# Learned estimates of DFT results for known or invented materials (not simulated directly)

Calculations on a-(SiO2)0.567(MgO)0.322(Al2O3)0.111 with an ML model of a learned potential yield a density of 2.52 g/cm³.
Calculations on a-Si0.85Mg0.15O1.255N0.396 with an ML model of a learned potential yield a density of 2.54 g/cm³.
With an ML model of a learned potential, we obtain for amorphous Si43Sr35Mg22 oxide a density of 3.38 g/cm³.
With an ML model of a learned potential, we obtain for amorphous Mg68Si26Al6 oxide a density of 2.82 g/cm³.